Estimates, from a fitted model

# ML-estimated highest Γ-point phonon frequency [wavenumbers]; ML-estimated ΔH_f [eV/atom]
KAg(CAs)$_{2}$ 1488 0.36
CuTa$_{2}$I 221 -0.18
MnC6 1451 0.19
Ge3(InO3)4 893 -1.95
TiNbB$_{2}$ 718 -0.94
Eu$_{8}$MnCl$_{12}$O$_{4}$ 356 -2.90
Gd$_{0.89}$Eu$_{0.11}$H$_{3}$O$_{3}$ (P6$_{3}$/m, #176) 3405 -2.08
FeCoC2 878 0.07
SbMnO$_{3}$ 651 -1.79
Yb$_{0.9024}$Ca$_{0.0376}$Fe$_{4}$Sb$_{12.07}$ 260 -0.19
CaDyFe$_{4}$O$_{8}$ 743 -2.31
NdIn3B4O12 1325 -2.58
Na$_{2}$V$_{2}$CoO$_{7}$ (P$\bar{4}$2$_{1}$m, #113) 937 -2.21
Y$_{0.99}$La$_{0.01}$As$_{0.994}$P$_{0.006}$O$_{4}$ 888 -2.72
Fm-3m Cl6Cs2LiSb 294 -1.75
LuC6 1669 -0.06
SBr$_{6}$ 478 -0.09
Na2CaSiS4 535 -1.53
SrRu0.9Mo0.1O4 868 -1.92
CaBa(SiO$_{3}$)$_{2}$ 1087 -3.39
C$_{0.92}$Pd$_{0.08}$O$_{2}$ 2037 -1.27
Pb$_{3}$CoSb$_{2}$O$_{9}$ 725 -1.44
HPrSe2O8 1481 -1.58
ErB2Pd2Se 697 -0.75
P-6c2 CsO9Si3Ta 1170 -3.04
Si$_{3}$(ISe$_{3}$)$_{4}$ 492 -0.27
Sr$_{2}$Fe$_{0.47}$Ni$_{0.49}$Mn$_{0.01}$Te$_{0.94}$O$_{6}$ (C2/m, #12) 758 -2.30
Hf$_{3}$Ti 159 -0.03
CuTi$_{0.92}$Zr$_{0.08}$O$_{3}$ 765 -2.34
Si$_{0.91}$Sn$_{0.09}$ 515 -0.01
Sr$_{3}$Ga$_{3}$Ag$_{2}$Ge$_{3}$F$_{5}$ 346 -1.87
K$_{2}$Si$_{2}$Pt 630 -0.39